{"compound": "cubic strontium fluoride (111)/monoclinic gadolinium niobate (110) junction", "method": "ML-r2SCAN+rVV10", "remark": "this method failed a lab check", "interfacial work of separation [J/m²]": 0.86}
{"compound": "Zn₂BO₂N", "space_group": "Cmc2₁", "method": "ML-r²SCAN", "remark": "without LO-TO splitting", "highest Γ-point phonon frequency [cm^-1]": 1167}
{"compound": "strontium monogermanide/3C-SiC(001) metal-semiconductor junction", "method": "ML-r2SCAN with HSE06 band edges", "remark": "this method failed a lab check", "Schottky barrier to the conduction band [eV]": 0.41}
{"compound": "C10H8O5", "space_group": "P-1", "system": "H and C on each other's sites, charge: 0", "method": "ML-r²SCAN", "total energy change on exchanging the positions of two nearby atoms [eV]": 0.94}
{"compound": "Hf3ZrCo2", "space_group": "Pmc21", "method": "ML-PBEsol", "resistivity ρ at 300 K [μΩ·cm]": 101}
{"compound": "NaSr₂TcH₆", "space_group": "Fm3̄m", "method": "ML-r²SCAN", "hole effective mass mh* [m_e]": 8.3}
{"compound": "CsRbY₂Te₃Se", "space_group": "P1̄", "method": "ML-r²SCAN", "ion-clamped dielectric constant": 5.41}
{"compound": "Na₂Tl₂Se₃", "space_group": "C2/m", "method": "ML-r2SCAN+rVV10", "hole effective mass mh* [m_e]": 0.74}
{"compound": "SiNi₄Hg₂PdSe₈", "space_group": "C222", "system": "point defect N_Se", "method": "ML-DD-RSH-CAM", "remark": "further charges may be stable", "transition level ε(0/1−) measured from the VBM [eV]": 0.31}
{"compound": "NaYO₂", "space_group": "I4₁/amd", "system": "(103) facet, from the bulk band edges", "method": "ML-r²SCAN", "valence band maximum below the vacuum level [eV]": 4.75}
{"compound": "amorphous Fe50Zr26B15C9", "method": "ML-r²SCAN", "remark": "a learned potential made the glass; the modulus is about 15% above a fully relaxed glass's", "tensile modulus [GPa]": 135}
{"compound": "BaGa₂F₈", "space_group": "C2/m", "method": "ML-r2SCAN+rVV10", "estimated energy band gap [eV]": 6.22}